Estimates from a network trained on simulations for materials that may not exist (not simulated directly)

According to ML-RPBE, the (010) Cd2RhCe surface (Cmcm) has an adsorption energy of N by RPBE of -1.10 eV.
At the ML-HSE06 hybrid DFT level, ScZr6N9 (P-31m) shows an estimated band gap of 1.77 eV.